According to ML-r2SCAN meta-GGA, a dilute solid solution of hafnium in Ru [P63/mmc] has a dissolution energy from the elemental solute of -0.52 eV.

At the ML-r2SCAN meta-GGA level, a dilute solid solution of niobium in fcc Sn shows a dissolution energy from the elemental solute of 1.76 eV.